orthorhombic KVO(AsO4) (space group P2_12_12_1) / ML-r²SCAN+U / electron mass (along c): 10 m_e
rhombohedral Sr3Li2MgNpF14 (space group R-3) / ML-r²SCAN+U / predicted least direct gap: 2.7 eV
LiK4F5 (space group I4) / ML-r²SCAN shifted to the HSE06 gap / refractive index at 589 nm (across c): 1.4
tetragonal MgBeZn2S4 (space group I-42m) / ML-r²SCAN / predicted least direct gap slope with log volume: -4.5 eV
tetragonal La2Pt3Zn4Al (space group P-4m2) / ML-r²SCAN / rms Fermi velocity: 5.2 ×10⁵ m/s
tetragonal BaAuIn2Sn (space group I4mm) / ML-r²SCAN / rms Fermi velocity: 8 ×10⁵ m/s
hexagonal Na3W2Cl9 (space group P6_3/mmc) / ML-r²SCAN+U+rVV10 / gap slope with pressure: -76 meV/GPa
As25S21Sb25Se29 glass / ML-r²SCAN+rVV10 (remark: a learned potential made the glass) / mean coordination: 3
CaPdMgSb (space group C2/m) / ML-r²SCAN / Young's modulus: 68 GPa
tetragonal Sr2AlO3F (space group P4/nmm) / ML-r²SCAN / volume: 13 Å³/atom
orthorhombic Sr11Fe4In9 (space group Cmmm) / ML-r²SCAN / states at Fermi level: 0.51 per eV per atom
tetragonal LaPt2Ga2 (space group P4/nmm) / ML-r²SCAN / reflectance (dip in reflectance): 39 %
rhombohedral InAl3Ag3 (space group R-3) / ML-r²SCAN / Poisson ratio: 0.35
tetragonal Pb2HfTiO6 (space group I4mm), Tl atom occupying a Pb lattice site / ML-r²SCAN, against HSE06's band edges / defect's deepest level, from the nearer band edge: 0.6 eV
CsRb2Pb2Br7 (space group I4/mmm) / ML-r²SCAN+rVV10 / distance to the next valence band: 0.24 eV
trigonal Al3SeS2Br3 (space group P3m1) / ML-HSE06+D3 / density: 3.6 g/cm³
hexagonal ScZnGa (space group P-6m2) / ML-r²SCAN / elastic constant (C44): 75 GPa
Sr3Li4AlAgTe9 (space group R-3c) / ML-r²SCAN+rVV10 and PBEsol+U / highest polar longitudinal frequency: 317 cm-1
tetragonal Ag2MgSnS4 (space group I-4), F atom occupying a S lattice site, under the most favorable growth conditions for the defect / ML-r²SCAN with HSE06 band edges (remark: further charges may be stable) / formation energy with Fermi level at valence band top (charge +1): 0.7 eV
tetragonal CrAg6Te (space group I4_1md) / ML-r²SCAN / volume: 19 Å³/atom
hexagonal Na6CoS4 (space group P6_3mc) / ML-r²SCAN shifted to the HSE06 gap / efficiency of an ideal solar cell 0.5 μm thick by direct absorption: 3 %
AlInN2(110) [wurtzite (10-10)] grown on aluminum antimonide (110) / ML-r²SCAN+rVV10 / interface dipole: -0.6 eV
cubic ordered Mg0.5Zn0.5Fe2 (space group F-43m) / ML-r²SCAN / transverse sound speed: 2.8 km/s
monoclinic Ba3Pd3Cu (space group C2/m) / ML-r²SCAN / interband ε2 (2 eV): 12